Estimated by a model fitted to DFT

formula & functional & remark & interface separation energy [J/m²] \\
\hline
tetragonal NbTe₄(111)/fcc Au(100) junction & ML-estimated r2SCAN+rVV10 & - & 1.28 \\
half-Heusler LiZnN(110)/orthorhombic Ca₂Ge(100) junction & ML-estimated r2SCAN+rVV10 & - & 1.38 \\
orthorhombic Ag₂SO₄(011)/cubic InSb(110) junction & ML-estimated r2SCAN+rVV10 & - & 0.67 \\
Pnnm CuSe2(010) on Fm-3m ScSe(100) & ML-estimated r2SCAN+rVV10 & - & 1.76 \\
cubic CoAl(110)/C15 YPt₂(111) junction & ML-estimated r2SCAN+rVV10 & - & 3.42 \\
cubic TiC(100)/monoclinic NdSe₂(100) junction & ML-estimated r2SCAN+rVV10 & this method failed a lab check: work of separation & 0.8 \\
hexagonal Sr(10-11)/cubic AlAs(110) junction & ML-estimated r2SCAN+rVV10 & this method failed a lab check: work of separation & 1.33 \\
tetragonal Sn(110)/rhombohedral KLaTe₂(11-20) junction & ML-estimated r2SCAN+rVV10 & this method failed a lab check: work of separation & 0.69 \\
Fm-3m VH2(110) on Fm-3m DyH2(110) & ML-estimated r2SCAN+rVV10 & - & 1.95 \\
tetragonal Hf₂Si(001)/cubic GaN(100) junction & ML-estimated r2SCAN+rVV10 & this method failed a lab check: work of separation & 5.62 \\
cubic NiMnSb(110)/cubic Mg₂Sn(111) junction & ML-estimated r2SCAN+rVV10 & this method failed a lab check: work of separation & 1.2 \\
cubic LaSn₃(100)/cubic TaN(100) junction & ML-estimated r2SCAN+rVV10 & - & 1.52 \\
α-Ga(001)/rhombohedral GeSb₂Te₄(0001) junction & ML-estimated r2SCAN+rVV10 & this method failed a lab check: work of separation & 0.61 \\
fcc Cu(100)/ferroelectric orthorhombic HfO₂(210) junction & ML-estimated r2SCAN+rVV10 & this method failed a lab check: work of separation & 1.22 \\
orthorhombic CaZrO₃(010)/half-Heusler LiAlGe(110) junction & ML-estimated r2SCAN+rVV10 & - & 1.13 \\
cubic RuSi(100)/trirutile MgSb₂O₆(100) junction & ML-estimated r2SCAN+rVV10 & - & 2.23 \\